Machine-learning estimates, not calculations

According to ML-HSE06, carbon on the silicon site paired with cadmium replacing a carbon atom in 4H-SiC (space group P63mc) (remark: shallow levels aren't counted) has a (-1/-2) level measured from the valence band maximum of 2.28 eV.
According to ML-estimated HSE06, a vacancy on the Hf sublattice adjacent to Cd substituting for Hf in HfO2 (space group Pca21) (remark: shallow levels aren't counted) has a position of the -1/-2 level above the VBM of 1.49 eV.